| compound | symmetry | theory | elastic constant C13 [GPa] |
|---|---|---|---|
| K4Rb2ZnCu3F14 | Amm2 | ML-r2SCAN | 34 |